Neural-network predictions for real and hypothetical materials.

We ran ML-DFT (r2SCAN) on GdAg3Se3 (R-3) and found that its bulk modulus of elasticity is 50 GPa.
When LaPt2Au (Pmmn) is calculated with ML-DFT (r2SCAN), the absorptive part of the interband relative permittivity at 0.5 eV is 39.7.
We ran ML-r²SCAN+rVV10 on cubic Ca3SnO(110) grown on hexagonal AlN(10-10) and found that its interface dipole is -1.01 eV.
When YAl2 (P6_3/mmc) is calculated with ML-DFT (r2SCAN), the phonon contribution to the Helmholtz free energy (T = 200 K) is 21.9 meV/atom.
When Ti5Nb6SnB3W3 (Fm-3m) is calculated with ML-DFT (r2SCAN), the optical dielectric constant (real part, 633 nm) is 2.8.
When Na8Sc3In6Ag4Pd3O24 (P-1) is calculated with ML-r²SCAN and HSE06, the centre of the most intense infrared absorption band is 407 cm⁻¹.
We ran ML-DFT (r2SCAN) on Mg3MnSe4 (P-43m) and found that its bandwidth of spin-wave excitations is 2.29 meV.
When V6MnGa5 (Cmmm) is calculated with ML-DFT (r2SCAN), the reflectance (λ = 450 nm) is 51.9 %.